Estimates from a network trained on simulations for real and hypothetical materials (not first-principles results).

Pd₅Al₂Si [Pbam]
functional: ML-r²SCAN
bulk modulus K: 176 GPa

In₀.₁₂₅Ga₀.₈₇₅As₀.₄₃₇₅P₀.₅₆₂₅/In₀.₃₁₂₅Al₀.₆₈₇₅As₀.₇₅P₀.₂₅ interface on a (001) In₀.₂₅Ga₀.₇₅As substrate
functional: ML-HSE06 + SOC
remark: this method failed a lab check
conduction band step from In₀.₁₂₅Ga₀.₈₇₅As₀.₄₃₇₅P₀.₅₆₂₅ to In₀.₃₁₂₅Al₀.₆₈₇₅As₀.₇₅P₀.₂₅: 0.23 eV